Learned estimates of DFT results for known or invented materials.

We ran ML-HSE06 on Cr₂ZrO₈ (space group No. 15) and found that its estimated E_g is 3.50 eV.